Machine-learning estimates for possibly hypothetical materials.

ML-DFT (r2SCAN) predicts that a neutral O-site vacancy (v(O)) in copper(I) orthovanadate (Cu3VO4) in P-43m (oxygen-rich environment) has a ΔEf of 3.96 eV.

ML-r²SCAN+rVV10 predicts that a neutral Mn-site vacancy (V(Mn)) in Mn4SSe3 in P-43m (manganese-rich environment) has a ΔEf of 2.93 eV.